Estimated by a model fitted to DFT

ML-predicted r2SCAN+rVV10 gives FeSe2(101) (Pnnm)/KNbO3(100) (Amm2) a work of separation per unit area of 0.3 J/m^2.

ML-predicted r2SCAN+rVV10 gives ScGe(001) (Cmcm)/Ag(110) (Fm-3m) a work of separation per unit area of 1.68 J/m^2.

ML-predicted r2SCAN+rVV10 predicts that Rh2P(111) (Fm-3m)/Hf5Ge3(0001) (P63/mcm) has a work of separation per unit area of 3.7 J/m^2.

ML-predicted r2SCAN+rVV10 predicts that Cu3Au(111) in contact with rutile-type GeO2(101) (remark: this method failed a lab check: a work of adhesion's change between two substrates) has an interface separation energy of 1.36 J/m^2.

ML-predicted r2SCAN+rVV10 gives Sm2O2S(01-11) (P-3m1)/InF3(01-12) (R-3c) a work of separation per unit area of 1.37 J/m^2.

ML-predicted r2SCAN+rVV10 gives MnPd(110) (P4/mmm)/Ta2Ni(101) (I4/mcm) a work of separation per unit area of 3.98 J/m^2.

ML-predicted r2SCAN+rVV10 gives TiSb2(112) (I4/mcm)/Si2N2O(100) (Cmc21) (remark: this method failed a lab check: work of separation) a work of separation per unit area of 2.82 J/m^2.

ML-predicted r2SCAN+rVV10 gives Cu(001) in contact with BiOCl(001) (remark: this method failed a lab check: a work of adhesion's change between two substrates) an interface separation energy of 0.56 J/m^2.

ML-predicted r2SCAN+rVV10 gives Ni(111) (Fm-3m)/MnPd(110) (P4/mmm) a work of separation per unit area of 3.73 J/m^2.

ML-predicted r2SCAN+rVV10 gives PbTe(100) (Fm-3m)/FeSi(110) (P213) a work of separation per unit area of 1.1 J/m^2.

ML-predicted r2SCAN+rVV10 predicts that YZn(111) (Pm-3m)/Ru(10-10) (P63/mmc) has a work of separation per unit area of 3.81 J/m^2.

ML-predicted r2SCAN+rVV10 gives Y2C3(110) (I-43d)/NaInS2(10-14) (R-3m) (remark: this method failed a lab check: work of separation) a work of separation per unit area of 1.84 J/m^2.

ML-predicted r2SCAN+rVV10 gives Bi(0001) (R-3m)/ZrTe3(10-1) (P21/m) a work of separation per unit area of 0.4 J/m^2.

ML-predicted r2SCAN+rVV10 gives Pb(111) in contact with Al2SiO5(001) (remark: this method failed a lab check: a work of adhesion's change between two substrates) an interface separation energy of 0.44 J/m^2.

ML-predicted r2SCAN+rVV10 predicts that RbF(100) (Fm-3m)/Cu2CdSnTe4(001) (I-42m) has a work of separation per unit area of 0.26 J/m^2.

ML-predicted r2SCAN+rVV10 gives P63/mmc Cd(0001) on Pnma CaH2(001) (remark: this method failed a lab check: work of separation) a work of separation per unit area of 0.62 J/m^2.